# Values estimated by a neural network for possibly hypothetical materials (not first-principles results)

[ML-r2SCAN+U shifted to the HSE06 gap] Sr2Mn3HP6O22 (P-1, triclinic): refractive index at long wavelengths = 1.70
[ML-r2SCAN+rVV10 shifted to the HSE06 gap] H2SO3 (P212121, orthorhombic): refractive index at long wavelengths = 1.587
[ML-r2SCAN shifted to the HSE06 gap] CaSrNbO4F (C2/c, monoclinic): refractive index at long wavelengths = 1.77
[ML-r2SCAN+U shifted to the HSE06 gap] Li2HgCaF6 (R3, rhombohedral): refractive index at long wavelengths = 1.536
[ML-r2SCAN shifted to the HSE06 gap] AlHfVO6 (Pnc2, orthorhombic): refractive index at long wavelengths = 2.29
[ML-r2SCAN+U shifted to the HSE06 gap] KTl3W2O2F10 (C2, monoclinic): refractive index at long wavelengths = 1.80
[ML-r2SCAN shifted to the HSE06 gap] MgCd3Ni2W2O12 (R3, rhombohedral): refractive index at long wavelengths = 2.19
[ML-r2SCAN shifted to the HSE06 gap] MnGa2TeS3 (P1, triclinic): refractive index at long wavelengths = 2.46
[ML-r2SCAN+U shifted to the HSE06 gap] Fe2V3P6O24Ti (P1): refractive index at long wavelengths = 1.86
[ML-r2SCAN shifted to the HSE06 gap] Na2Li(NH2)3 (P42/m, tetragonal): refractive index at long wavelengths = 1.577
[ML-r2SCAN+rVV10 shifted to the HSE06 gap] Ba2Mg3CaTe6 (C2/m): refractive index at long wavelengths = 2.52
[ML-r2SCAN+rVV10 shifted to the HSE06 gap] Ba2Al2O5 (C2/c, monoclinic): refractive index at long wavelengths = 1.74
[ML-r2SCAN+rVV10 shifted to the HSE06 gap] Tl3ScBr2Cl6 (C2/m, monoclinic): refractive index at long wavelengths = 2.00
[ML-r2SCAN+rVV10 shifted to the HSE06 gap] BaCd2Zn2Se4S (P-4m2): refractive index at long wavelengths = 2.45
[ML-r2SCAN shifted to the HSE06 gap] LiNiPO4 (P61, hexagonal): refractive index at long wavelengths = 1.68
[ML-r2SCAN+U shifted to the HSE06 gap] FeTi15O32 (I-4m2, tetragonal): refractive index at long wavelengths = 2.31
[ML-r2SCAN+rVV10 shifted to the HSE06 gap] C16H26Cl2N2O16 (P-1): refractive index at long wavelengths = 1.69
[ML-r2SCAN shifted to the HSE06 gap] Rb3Mo(O2)4 (I-42m, tetragonal): refractive index at long wavelengths = 1.71
[ML-r2SCAN+rVV10 shifted to the HSE06 gap] K2LiEuCl6 (Fm-3m, cubic): refractive index at long wavelengths = 1.68
[ML-r2SCAN+rVV10 shifted to the HSE06 gap] Cs3FeSe3S5 (Ibam, orthorhombic): refractive index at long wavelengths = 2.23
[ML-r2SCAN+rVV10 shifted to the HSE06 gap] Ge6H10CuN8O6 (P-1, triclinic): refractive index at long wavelengths = 1.72
[ML-r2SCAN shifted to the HSE06 gap] Rb3Li2GaMo4O16 (I-42d, tetragonal): refractive index at long wavelengths = 1.75
[ML-r2SCAN+rVV10 shifted to the HSE06 gap] Mg3Al2N4 (C2/c, monoclinic): refractive index at long wavelengths = 2.08
[ML-r2SCAN+U shifted to the HSE06 gap] CsMnCrF6 (P63/mmc): refractive index at long wavelengths = 1.494
[ML-r2SCAN+rVV10 shifted to the HSE06 gap] Cs2BaCaSb2Cl12 (P312, trigonal): refractive index at long wavelengths = 1.81
[ML-r2SCAN shifted to the HSE06 gap] Cs5Mo4SbO16 (P-1, triclinic): refractive index at long wavelengths = 1.86
[ML-r2SCAN shifted to the HSE06 gap] CaGa2O4 (C2/c): refractive index at long wavelengths = 1.78
[ML-r2SCAN+rVV10 shifted to the HSE06 gap] Ca7BeGa4Se16 (P21/c, monoclinic): refractive index at long wavelengths = 2.55
[ML-r2SCAN shifted to the HSE06 gap + spin-orbit coupling] MgPb2Br6 (R-3m): refractive index at long wavelengths = 2.15
[ML-r2SCAN shifted to the HSE06 gap] Pb4Al2O7 (P-3): refractive index at long wavelengths = 2.06
[ML-r2SCAN shifted to the HSE06 gap] Li3BiSn2O8 (P43212): refractive index at long wavelengths = 1.93
[ML-r2SCAN+rVV10 shifted to the HSE06 gap] BaPbCI2O2 (P63mc, hexagonal): refractive index at long wavelengths = 2.13